Estimates from a network trained on simulations for known or invented materials (not simulated directly)

[ML-HSE06 with spin–orbit coupling] interface of InGaAs (In fraction 0.6875) with AlGaSb (Al fraction 0.8125) grown on GaSb(001): estimated band gap E_g of the first layer = 0.227 eV
[ML-HSE06 with spin–orbit coupling] interface of InAs with Al0.75Ga0.25As0.0625Sb0.9375 grown on GaAs(001): estimated band gap E_g of the first layer = 0.347 eV
[ML-HSE06 with spin–orbit coupling] interface of HgMgSe (Hg fraction 0.3125) with InP grown on GaAs(001): estimated band gap E_g of the first layer = 1.79 eV
[ML-HSE06 with spin–orbit coupling] interface of GaAsP (P fraction 0.375) with GaAs0.5P0.375Sb0.125 grown on Ge(110): estimated band gap E_g of the first layer = 1.55 eV